# Output of a DFT surrogate for real and hypothetical materials

| crystal | functional | remark | electron Schottky barrier [eV] |
|---|---|---|---|
| VIr$_{3}$(100) [Pm$\bar{3}$m]/Sb$_{2}$Se$_{3}$(100) [Pnma] interface | ML-r2SCAN+rVV10 with HSE06 band edges | this method failed a lab check | 0.85 |
| Fm-3m La(110) on C2/m Lu2Si2O7(110) | ML-r2SCAN+rVV10 with HSE06 band edges | this method failed a lab check | 1.27 |
| HfN(100) [Fm$\bar{3}$m]/Ga$_{2}$Te$_{5}$(101) [I4/m] interface | ML-r2SCAN+rVV10 with HSE06 band edges | this method failed a lab check | 0.57 |
| I4/mcm Ta2Si(101) on P2/c ZnWO4(110) | ML-r2SCAN+rVV10 with HSE06 band edges | this method failed a lab check | 0.49 |
| TbMg(110) [Pm$\bar{3}$m]/BaZnOS(010) [Cmcm] interface | ML-r2SCAN+rVV10 with HSE06 band edges | this method failed a lab check; 4f levels left out | 0.31 |
| Ir(111) [Fm$\bar{3}$m]/AlGaN$_{2}$(100) [Pmc2$_{1}$] [wurtzite (11-20)] interface | ML-r2SCAN+rVV10 with HSE06 band edges | this method failed a lab check | 2.19 |
| TbMg(100) [Pm$\bar{3}$m]/CdBr$_{2}$(0001) [P6$_{3}$mc] [4H polytype] interface | ML-r2SCAN+rVV10 with HSE06 band edges | this method failed a lab check; 4f levels left out | 0.34 |
| Pnma Cr3C2(100) on P3121 GeO2(10-10) | ML-r2SCAN+rVV10 with HSE06 band edges | this method failed a lab check | 1.05 |
| HfH$_{2}$(101) [I4/mmm]/BeSiN$_{2}$(100) [Pna2$_{1}$] interface | ML-r2SCAN+rVV10 with HSE06 band edges | this method failed a lab check | 3.33 |
| ErAs(100) [Fm$\bar{3}$m]/InGaSb$_{2}$(112) [P$\bar{4}$m2] [zincblende (110)] interface | ML-r2SCAN+rVV10 with HSE06 band edges | this method failed a lab check; 4f levels left out | 0.11 |
| P63/mmc Tb(10-10) on Fm-3m CdF2(111) | ML-r2SCAN+rVV10 with HSE06 band edges | this method failed a lab check; 4f levels left out | 0.11 |
| TiSi(110) [Pnma]/CuGaO$_{2}$(01$\bar{1}$2) [R$\bar{3}$m] interface | ML-r2SCAN+rVV10 with HSE06 band edges | this method failed a lab check | 0.86 |
| AuSn$_{4}$(110) [Ccce]/GeTe(100) [Fm$\bar{3}$m] interface | ML-r2SCAN+rVV10 with HSE06 band edges | this method failed a lab check | 0.36 |
| TaSi$_{2}$(10$\bar{1}$0) [P6$_{4}$22]/RbLaSe$_{2}$(10$\bar{1}$4) [R$\bar{3}$m] interface | ML-r2SCAN+rVV10 with HSE06 band edges | this method failed a lab check | 0.81 |
| P63/mmc Tb(0001) on I-42d CdSnP2(110), fit 2 | ML-r2SCAN+rVV10 with HSE06 band edges | this method failed a lab check; 4f levels left out | 0.23 |
| VN(100) [Fm$\bar{3}$m]/BaGeO$_{3}$(001) [P2$_{1}$2$_{1}$2$_{1}$] interface | ML-r2SCAN+rVV10 with HSE06 band edges | this method failed a lab check | 0.63 |
| NbN(100) [Fm$\bar{3}$m]/CaTiO$_{3}$(001) [Pnma] interface | ML-r2SCAN+rVV10 with HSE06 band edges | this method failed a lab check | 0.21 |
| CoSi$_{2}$(111) [Fm$\bar{3}$m]/Ba$_{4}$Sb$_{2}$O(001) [I4/mmm] interface | ML-r2SCAN+rVV10 with HSE06 band edges | this method failed a lab check | 0.49 |
| Co(111) [Fm$\bar{3}$m]/AlGaAs$_{2}$(001) [P$\bar{4}$m2] [zincblende (100)] interface | ML-r2SCAN+rVV10 with HSE06 band edges | this method failed a lab check | 1.03 |
| Nb$_{3}$Ge(110) [Pm$\bar{3}$n]/Pr$_{2}$O$_{2}$Se(0001) [P$\bar{3}$m1] interface | ML-r2SCAN+rVV10 with HSE06 band edges | this method failed a lab check; 4f levels left out | 0.76 |
| La(111) [Fm$\bar{3}$m]/BaCu$_{2}$O$_{2}$(112) [I4$_{1}$/amd] interface | ML-r2SCAN+rVV10 with HSE06 band edges | this method failed a lab check | 0.28 |
| YSb(100) [Fm$\bar{3}$m]/CeO$_{2}$(110) [Fm$\bar{3}$m] interface | ML-r2SCAN+rVV10 with HSE06 band edges | this method failed a lab check | 0.73 |
| I4/m Nb5Te4(100) on I4/mmm Ba4Sb2O(001) | ML-r2SCAN+rVV10 with HSE06 band edges | this method failed a lab check | 0.83 |
| Au(111) [Fm$\bar{3}$m]/AgI(111)B [F$\bar{4}$3m] interface | ML-r2SCAN+rVV10 with HSE06 band edges | this method failed a lab check | 1.33 |